| compound | space group | system | functional | remark | (0/+) thermodynamic transition level above the valence band edge [eV] |
|---|---|---|---|---|---|
| LiTlHgF6 | #163 | O_F defect | ML-HSE06 | further charges may be stable | 1.1 |
| Mg3CuO4 | #47 | V_O defect | ML-r²SCAN with HSE06 band edges | further charges may be stable | 1.8 |
| Th3N4 (thorium(IV) nitride) | #166 | Co_Th defect | ML-r²SCAN with HSE06 band edges | further charges may be stable | 0.5 |
| Ti2Ir2BiAs | #6 | Se_As defect | ML-DD-RSH-CAM | further charges may be stable | 1.1 |